Estimates, from a fitted model

Columns: ML-estimated band gap E_g [eV]; ML-estimated mean atomic volume [Å³]; ML-estimated bulk modulus K [GPa]
Cd$_{0.52}$Mn$_{0.48}$Te (cadmium manganese telluride) is 2.08 32.4 36.9
Sr3Fe(BO3)3 is 2.68 11.71 104
intermetallic CsAu$_{0.97}$Tc$_{0.03}$ is 2.26 38.6 14.6
Cs$_2$GeS$_3$ [#12] is 3.28 33.9 15.9
Ba$_2$MgSi$_2$OsO$_9$ is 1.98 13.81 95
NaVH$_3$NO$_3$ [#173] is 3.16 10.71 31.6
Cu$_{0.18}$Hf$_{0.97}$Zr$_{0.03}$Se$_2$ (copper hafnium zirconium selenide) is 0.76 23.5 64
Pb$_3$CN$_5$ is 1.88 16.76 52